Properties predicted by machine learning for materials that may not exist (not first-principles results):

We ran ML-DFT (r2SCAN) on an YRh/Si(100) Schottky contact, with Pt segregated at the interface and found that its interfacial energy per unit area (γ_int) is -0.54 J m⁻². When the (130) facet of orthorhombic HfCoMn (Cmcm) is calculated with an ML model of the study of adsorption in HSE06+D4 (starting from r²SCAN's structures), the ΔE_ads of H (HSE06-D4) is -1.07 eV.